Estimates, from a fitted model

# ML-estimated fundamental band gap [eV]; ML-estimated low-frequency dielectric constant
TeOF: 3.7, 15
Hg₃AgSb₂Cl₃: 1.7, 23
H₃C₉S₂Br₂N₆: 2.7, 4.4
MgNaP: 1.9, 13
Ba₀.₂Ca₀.₈Al₂O₄: 6.7, 10
In₄Tl₂Sr₃S₁₀: 2.5, 17
Sb0.1In0.9S: 1.4, 20
LaCuTe₀.₈W₀.₂O: 1.8, 19
CaCeO₃: 3.9, 22
MnNd₃O₇: 1.9, 21
MgC₃₂N₈Cl₁₆: 2.6, 3.9
Zr₀.₉Ti₀.₁S₃: 1.8, 11
Zn₀.₉₁₁₈Mg₀.₀₂₈₂Fe₀.₀₁Mn₀.₀₅O: 3.3, 9
CdCr₁.₈V₀.₂O₄: 2.5, 11
Sn₂SbS₁.₄₈Se₀.₅₂I₃: 1.5, 35
Mg₃N₁.₉C₀.₁: 2.8, 11
CuZnSmS₃: 2.2, 15
BaHf0.85Zr0.15O3: 5.1, 39
Bi₃Ca₂P₅O₁₉: 4.1, 17
Ga0.08Al0.92As: 2.2, 10
Na₀.₉₆Cu₀.₀₄Ga₃As₂Se₂: 1.7, 12
Ba2HgN2: 1.2, 21
AlP0.55As0.45O4: 7.0, 5.0
BaZnSn2Sb4 (I-4): 0.22, 21
Ge₂La₁.₄Sb₀.₆Te₅: 0.44, 26
MgLa5C2Cl10 (P21/c): 2.5, 11
HgCrO₄ (Pmn2₁): 2.3, 10
K0.92Na0.08NbSe2: 1.1, 12
Ga₆CaCO₁₂: 5.0, 14
AlSmSb₂S₈: 1.9, 16
BaAg₀.₉₆Ca₀.₀₄SeF: 2.5, 15
Ba₂As₃ (Immm): 0.63, 18